Values estimated by a neural network for possibly hypothetical materials:

- amorphous Al55W25B13Y7 oxide: ML-r²SCAN+rVV10 (remark: a learned potential made the glass) mass density ρm 4.37 g/cm3
- V7Al [I4/mmm], (001) surface: ML-r2SCAN E_surf 2.25 J/m2
- monoclinic Ac2 O7 Ti2 (201) [C2/m], from the bulk band edges: ML-r2SCAN E_vac − E_VBM 6.31 eV
- orthorhombic Ag1 Si3 Sr2 [Fmmm], pair of Ag_Si and Si_Ag antisite defects, charge: 0: ML-r2SCAN total energy change on exchanging the positions of two nearby atoms 1.11 eV
- Er₂Pt on top of InGaAs₂(001): ML-r²SCAN with HSE06 band edges (remark: this method failed a lab check; 4f levels left out) φBn -0.37 eV
- monoclinic O2 Os1 [C2/m], pair of Os_O and O_Os antisite defects, charge: 0: ML-r2SCAN total energy change on exchanging the positions of two nearby atoms 7.34 eV
- interface between Cr₃V and amorphous HfO₂: ML-r2SCAN (remark: a learned potential made the glass; this method failed a lab check) effective work function (EWF) 3.88 eV
- B₂O₃-WO₃-Al₂O₃ glass (molar ratio 58.8:31.9:9.2): ML-r²SCAN with HSE06's shift (remark: a learned potential made the glass; this method failed a lab check) predicted optical band gap Eg from the Tauc plot 4.63 eV
- monoclinic Ca3 Pd7 Sb4 [C2/m]: ML-r2SCAN formation energy per atom -0.78 eV/atom
- orthorhombic As2 Mo1 [Cmc2₁], pair of Mo_As and As_Mo antisite defects, charge: 0: ML-r2SCAN total energy change on exchanging the positions of two nearby atoms 4.41 eV
- YSb on top of InP(110): ML-r2SCAN interface energy per unit area -0.05 J/m2
- Ga₂O₃-SnO₂-GeO₂ glass (molar ratio 30.7:35.3:34): ML-r²SCAN+rVV10 (remark: a learned potential made the glass) mass density ρm 5.43 g/cm3